README: all listed values are machine-learned estimates of what the stated method would give and should not be cited as calculations or measurements. Some random noise has been added.

Modelling the Gd3Si5/SiGe(110) interface with Zn on the Si sublattice (remark: an idealized interface) with ML-r2SCAN, one finds that the bulk-to-interface segregation energy is -1.2 eV.
Entry for the O_i defect at the Si(001) face beneath a layer of Na (bcc) (remark: an idealized interface): ML-r2SCAN minimum segregation energy (interface minus semiconductor interior, at the most favourable site) = -1.52 eV.
Entry for the FeGe/Ge(001) heterointerface hosting Au at an interstitial site (remark: an idealized interface): ML-r2SCAN segregation energy (negative when the best interface site is more stable than a site inside the semiconductor) = -2.1 eV.
According to ML-r2SCAN, the best-site segregation energy for the ZrAs/Si(111) interface with In substituting for Si (remark: an idealized interface) equals -1.24 eV.
Within ML-r2SCAN, the segregation energy per atom (most stable interface position minus a position inside the semiconductor) for one Sn atom in place of a host Si atom sitting between the LaZn4 film and the Si(001) surface (remark: an idealized interface) comes to -0.4 eV.
If you need the bulk-to-interface transfer energy (dopant energy at the best interface site minus that in the semiconductor) for an extra Nb atom between lattice sites at the Ga/Si(001) interface (remark: an idealized interface), ML-r2SCAN gives -2.0 eV.
Going by ML-r2SCAN, the bulk-to-interface segregation energy for a single Cl interstitial at the Ge(111) face beneath a layer of Pd2Ge (Fe2P type) (remark: an idealized interface) should be -2.18 eV.
[ML-r2SCAN] The interfacial segregation energy (energy at the preferred interface site, taking the semiconductor interior as zero) for an interface between Yb (fcc) and SiGe(001) containing Mg on the Si sublattice (remark: an idealized interface) is about -2.9 eV.
Density functional theory with ML-r2SCAN puts the bulk-to-interface transfer energy (dopant energy at the best interface site minus that in the semiconductor) for one W atom in an interstitial position in the interfacial region of YRh/Si(111) (remark: an idealized interface) at -1.1 eV.
The ML-r2SCAN data give the segregation energy per atom (most stable interface position minus a position inside the semiconductor) for ScRh on SiGe(110) with Zn at a site normally held by Si at the interface (remark: an idealized interface) as -1.1 eV.
Here the solute segregation energy (energy with the dopant at its preferred interface site less that with it in the semiconductor) for Mg on a host lattice site sitting between the ScGe film and the Si(001) surface (remark: an idealized interface) is given by ML-r2SCAN as -2.24 eV.
For the segregation energy for Mn at an interstitial site at the plane of contact between V3Ge and Si(111) (remark: an idealized interface), the ML-r2SCAN value is -3.2 eV.
Going by ML-r2SCAN, the dopant segregation energy (positive if the dopant prefers the semiconductor interior to every interface site) for the Bi_Si substitutional defect at the buried interface of Lu3Si5 (AlB2 type with ordered vacancies)-covered Si(111) (remark: an idealized interface) should be -1.06 eV.
System: one Mn atom in an interstitial position at the boundary between Si(001) and a film of ScIn3 (remark: an idealized interface); functional: ML-r2SCAN; interfacial segregation energy: -1.58 eV.
The ML-r2SCAN segregation energy (final minus initial energy as the dopant leaves the semiconductor interior for the best interface site) for a substitutional As atom located at the Si(110)/Ti3Ir boundary (remark: an idealized interface) is -0.8 eV.
The best-site segregation energy for the Zr interstitial at the interface between Nb3In (relaxed from COD 1538629) and Si(111) (remark: an idealized interface), according to ML-r2SCAN, is -3.2 eV.
For C occupying one Ge site located at the Ge(110)/Ni3Si boundary (remark: an idealized interface), the segregation energy per atom (most stable interface position minus a position inside the semiconductor) at the ML-r2SCAN level of theory is -0.6 eV.
ML-r2SCAN puts the energy of segregation (dopant at the optimal interface site minus dopant in the semiconductor) for Sn substituting for Si at the interface of HfZn2 (relaxed from COD 7221109) on Si(110) (remark: an idealized interface) at about -0.4 eV.
